Neural-network predictions for real and hypothetical materials

- CH3CoNa3O7As2 (#11): ML-r²SCAN+rVV10 shifted to the HSE06 gap birefringence at long wavelengths 0.044
- K2H7Au3O9 (P-62c): ML-r²SCAN shifted to the HSE06 gap birefringence at long wavelengths 0.131
- Tl3Sc2USe6 (#4): ML-r²SCAN shifted to the HSE06 gap birefringence at long wavelengths 0.149
- Sr2SnO2S2 (#12): ML-r²SCAN shifted to the HSE06 gap birefringence at long wavelengths 0.197
- Na2PbF4 (#141): ML-r²SCAN shifted to the HSE06 gap birefringence at long wavelengths 0.0116
- Na2MnBr6 (#162): ML-r²SCAN+U+rVV10 shifted to the HSE06 gap birefringence at long wavelengths 0.064
- Ca6As2PN (#14): ML-r²SCAN+rVV10 shifted to the HSE06 gap birefringence at long wavelengths 0.052
- Na10Np3V2Cl30 (#148): ML-r²SCAN+rVV10 shifted to the HSE06 gap birefringence at long wavelengths 0.034
- K3SnSe3 (#14): ML-r²SCAN+rVV10 shifted to the HSE06 gap birefringence at long wavelengths 0.036
- C12H9ClN2O (#2): ML-r²SCAN+rVV10 shifted to the HSE06 gap birefringence at long wavelengths 0.49
- Cs2V3S4 (#69): ML-r²SCAN+rVV10 shifted to the HSE06 gap birefringence at long wavelengths 0.36
- CdSn2Br6 (C2/m): ML-r²SCAN+rVV10 shifted to the HSE06 gap birefringence at long wavelengths 0.089
- Ba3Al2HfO8 (#164): ML-r²SCAN shifted to the HSE06 gap birefringence at long wavelengths 0.053
- Si9H7NO2 (#4): ML-r²SCAN+rVV10 shifted to the HSE06 gap birefringence at long wavelengths 0.169
- BaCa2S3 (#164): ML-r²SCAN+rVV10 shifted to the HSE06 gap birefringence at long wavelengths 0.0133
- AcZnCeO6 (#149): ML-r²SCAN shifted to the HSE06 gap birefringence at long wavelengths 0.070
- Rb2BiMoO4(PO4) (#73): ML-r²SCAN shifted to the HSE06 gap birefringence at long wavelengths 0.031
- O15H10N2S (#2): ML-r²SCAN+rVV10 shifted to the HSE06 gap birefringence at long wavelengths 0.153
- Y3GaO6 (Cmc21): ML-r²SCAN shifted to the HSE06 gap birefringence at long wavelengths 0.032
- Rb2PaSI5 (#11): ML-r²SCAN shifted to the HSE06 gap+SOC birefringence at long wavelengths 0.048
- Sc2MoO6 (#136): ML-r²SCAN shifted to the HSE06 gap birefringence at long wavelengths 0.078
- Rb3TlIn2O6 (#131): ML-r²SCAN shifted to the HSE06 gap birefringence at long wavelengths 0.054
- Ag7Hf6H31 (#148): ML-r²SCAN shifted to the HSE06 gap birefringence at long wavelengths 0.037
- Cu2ZrS3 (#11): ML-r²SCAN+rVV10 shifted to the HSE06 gap birefringence at long wavelengths 0.34
- Ac3Te2S10 (#123): ML-r²SCAN shifted to the HSE06 gap birefringence at long wavelengths 0.29
- MnCrSiN2O7 (#5): ML-r²SCAN+rVV10 shifted to the HSE06 gap birefringence at long wavelengths 0.212
- Ca5FeNiB2O10 (#160): ML-r²SCAN+U shifted to the HSE06 gap birefringence at long wavelengths 0.033
- Sr2Sc2Se5 (#15): ML-r²SCAN shifted to the HSE06 gap birefringence at long wavelengths 0.095
- BiGaSe2 (#31): ML-r²SCAN+rVV10 shifted to the HSE06 gap birefringence at long wavelengths 0.36
- InAgCaBr6 (#163): ML-r²SCAN+rVV10 shifted to the HSE06 gap birefringence at long wavelengths 0.0143
- N2O2Cl2 (#61): ML-r²SCAN+rVV10 shifted to the HSE06 gap birefringence at long wavelengths 0.44
- C16H6Se8Zn2 (P4/mnc): ML-r²SCAN+rVV10 shifted to the HSE06 gap birefringence at long wavelengths 0.223